Tl(0001)/monolayer MoS₂ / ML-r2SCAN+rVV10 with HSE06 band edges (remark: this method failed a lab check) / Schottky barrier Φ_n: 0.22 eV